## monoclinic La3EuCr4O12 in Pm
ML-HSE06, on the structure from r2SCAN+U results
optical dielectric constant: 5.13

## trigonal PbAs2O6 in P-31m
ML-HSE06, on the structure from r2SCAN results
optical dielectric constant ε_∞ calculated with HSE06: 3.91

## tetragonal Zn3BeS4 in I-42m
ML-B3LYP results
optical dielectric constant: 5.08

## orthorhombic Na2Ni3S4 in Fddd
ML-HSE results
optical dielectric constant: 6.18

## natisite-type Li2TiGeO5
ML-r²SCAN results
optical dielectric constant calculated with r2SCAN: 3.52

## Au2CdSiS4 in I-42m
ML-r²SCAN results
optical dielectric constant: 7.10

## triclinic Ni3Sn3Se2SO3 in P-1
ML-HSE results
optical dielectric constant: 9.8

## orthorhombic LaGe3N5 in P212121
ML-HSE results
optical dielectric constant: 5.26

## SrLaFeMoO6 in P21/m
ML-r2SCAN+U and HSE06 results
optical dielectric constant: 6.07

## tetragonal La2HfN2Se2 in I4/mmm
ML-r²SCAN results
optical dielectric constant: 8.8

## monoclinic Cs2TlV3O9 in P21/c
ML-r²SCAN results
optical dielectric constant calculated with r2SCAN: 3.38

## Co4Cr5O19 in P-1
ML-r2SCAN and r2SCAN+rVV10 results
optical dielectric constant: 5.26